Surrogate-model predictions for possibly hypothetical materials:

a (037)-oriented YScGe2 surface [Amm2, #38] was studied in ML-r2SCAN, where its WF equals 3.70 eV. a hexagonal CdS(11-20)/Si(100) heterostructure was studied in ML-r²SCAN+rVV10 with HSE06 band edges, where its valence-band offset (film minus the substrate) equals -1.40 eV. Within ML-r²SCAN+rVV10, InGaAs2(100) [zincblende (110)] covered by TlF(201) (remark: this method failed a lab check) is found to have a work of separation of 0.43 J/m2. amorphous Si22.7Ti10.7O66.7 was studied in ML-r²SCAN+rVV10 (remark: a learned potential made the glass), where its Young's modulus equals 64 GPa. Within ML-r2SCAN, a neutral As vacancy in AsNbO5 [P212121] (As-rich) is found to have a formation enthalpy of 8.95 eV. Within ML-r²SCAN+rVV10, CdPbAu2Br10 [P2/c, #13] is found to have a formation enthalpy of -0.55 eV atom⁻¹. Within ML-r2SCAN, the interface between BaGe and InP(110) is found to have an interfacial energy σ of -0.31 J/m2. Within ML-r²SCAN+rVV10, SrMgSnSe4 [Fdd2, #43] is found to have an electron effective mass of 0.67 mₑ. MgAg2Au2 [C2/m] was studied in ML-r2SCAN, where its compression modulus equals 109 GPa. CrLaO3(OH) [Pmc2_1, #26] was studied in ML-r²SCAN+U, where its hole mass equals 6.6 mₑ. Within ML-r²SCAN+rVV10, Sr5As2 [C2/c, #15] is found to have a formation enthalpy of -0.90 eV atom⁻¹. a (010)-oriented Bi4MgO8 surface [P-1, #2] (from the bulk band edges) was studied in ML-HSE06, where its valence band maximum below the vacuum level equals 5.13 eV. Within ML-r²SCAN+U, Fe11Ge3O19 [Aem2, #39] is found to have an electron effective mass of 10.5 mₑ. Within an ML model of a dielectric-dependent hybrid+SOC, the BaGeO3/La0.5Bi0.5ScO3 interface grown on PbZr0.5Hf0.5O3(001) (remark: this method failed a lab check) is found to have a conduction-band offset (second layer minus the first layer) of 2.72 eV. Within ML-r2SCAN, Ba3La3B14Ru2 [P1, #1] is found to have a shear modulus of 57 GPa. Within ML-r2SCAN, amorphous Zr20.9Bi9.4Te4.5O65.1 (remark: a learned potential made the glass) is found to have a total dielectric constant (electronic + ionic) of 22.8. the interface between ErGa3 and AlN(0001) was studied in ML-r2SCAN, where its interfacial energy σ equals 1.44 J/m2. Within ML-r²SCAN+rVV10 with HSE06 band edges, Pd(111) on a ScN(001) (rock salt type) substrate is found to have an electron barrier height of 0.20 eV. Ca3Ba3Ir4 [Amm2] was studied in ML-r²SCAN+rVV10, where its shear modulus equals 20.0 GPa. Within ML-r2SCAN, LaY2Se3N [Pnma, #62] is found to have a static dielectric constant of 19.2. Within ML-r2SCAN, Al3NiSi4 [R3, #146] is found to have a compression modulus of 110 GPa. Within an ML model of a dielectric-dependent hybrid+SOC, the β-Al0.5In0.25Ga1.25O3/β-Al1.5Ga0.5O3 interface grown on β-Al0.75Ga1.25O3(001) (remark: this method failed a lab check) is found to have a conduction-band offset (second layer minus the first layer) of 1.19 eV. a (100)-oriented ScZr3Se4 surface [Pm-3m, #221] was studied in ML-PBEsol, where its surface energy γ equals 0.50 J/m2. crystalline RuTi on amorphous ZrO2 was studied in ML-r2SCAN (remark: a learned potential made the glass; this method failed a lab check), where its effective workfunction Φ_eff equals 3.83 eV.